Machine-learning estimates, not calculations

crystal & theory & remark & interfacial work of separation [J/m^2] \\
\hline
rhombohedral Ba2NF(0001) deposited on rhombohedral Ca2AsI(0001) & ML-predicted r²SCAN+rVV10 & - & 0.3 \\
P63/mmc Ru(0001) on Pmn21 WTe2(001) & ML-predicted r²SCAN+rVV10 & - & 1.7 \\
tetragonal Ca4Sb2O(001) deposited on cubic Ca3SnO(100) & ML-predicted r²SCAN+rVV10 & - & 0.9 \\
rhombohedral AlF3(01-12) deposited on tetragonal Ag2BaGeS4(001) & ML-predicted r²SCAN+rVV10 & - & 0.9 \\
cubic PrHg(100) deposited on orthorhombic V2MoO8(010) & ML-predicted r²SCAN+rVV10 & this method failed a lab check: work of separation & 4.4 \\
cubic Ir(110) deposited on orthorhombic SrRuO3(010) & ML-predicted r²SCAN+rVV10 & - & 3.7 \\
cubic Al(110) deposited on hexagonal PtSb(10-11) & ML-predicted r²SCAN+rVV10 & - & 3 \\
Pm-3m HoTl(100) on Imma SiB3(110) & ML-predicted r²SCAN+rVV10 & this method failed a lab check: work of separation & 3.4 \\